| Crystal | Symmetry | System | Functional | Remark | Result |
|---|---|---|---|---|---|
| Fe51Nb37B12 metallic glass (at.%) | - | - | ML-r²SCAN | a learned potential made the glass | density 7.90 g cm⁻³ |
| Zr | P63/mmc | dilute Ru solute | ML-r²SCAN | - | solution energy relative to the elemental solute 0.43 eV |
| Al | Fm-3m | dilute Mo solute | ML-r²SCAN | - | solution energy relative to the elemental solute -0.88 eV |
| barium trisulfide (BaS3) | No. 18 | T = 300 K | ML-r2SCAN+rVV10 | - | kL (no isotope scattering) 1.18 W/m·K |
| Be8Cd7ZnSn16P32 | P1 | (01-1) surface, from the bulk band edges | ML-r2SCAN+rVV10 | - | ionization potential (IP) 5.32 eV |
| Y2TaRh4Sn3 | P-4m2 | - | ML-r²SCAN | - | shear modulus G 31.1 GPa |
| 1L ZrSe2/ZrSiTe interface | - | - | ML-r2SCAN+rVV10 | - | energy per unit area to separate the interface into unrelaxed slabs 0.27 J/m² |
| Mo2O2HCl5 | No. 7 | - | ML-r2SCAN+U+rVV10 | - | shear modulus G 11.5 GPa |
| RuSi deposited on amorphous HfSiO4 | - | - | ML-r²SCAN | a learned potential made the glass; this method failed a lab check | effective work function (EWF) 4.54 eV |
| sodium tungsten molybdenum oxide Na4W3Mo3O20 | No. 11 | - | ML-r2SCAN+U+rVV10 | - | estimated band gap 3.13 eV |
| In0.3125Ga0.6875P/Si0.0625Ge0.9375 on Si(001) | - | - | ML-HSE06 + SOC | this method failed a lab check | barrier height for holes going from the first layer to the second layer -0.98 eV |
| CrSbSe | No. 29 | - | ML-r²SCAN | without LO-TO splitting | highest Γ-point phonon frequency 253 cm⁻¹ |
| 1L MoTe2/Tl(0001) interface | - | - | ML-r2SCAN+rVV10 with HSE06 band edges | this method failed a lab check | n-type Schottky barrier height 0.35 eV |
| CsDyS4 | P4/nbm | Se on S's site, in the growth that favours it most | ML-r2SCAN+rVV10 with HSE06 band edges | further charges may be stable | formation energy (EF = Eg/2) 0.36 eV |
| zinc manganese selenide ZnMnSe2 | No. 156 | Vac_Se defect, growth conditions giving the lowest defect formation energy | ML-r2SCAN+rVV10 with HSE06 band edges | further charges may be stable | formation energy (EF = Eg/2) 2.19 eV |
| RbTiCl4 | C2/c | - | ML-HSE | - | estimated band gap 2.71 eV |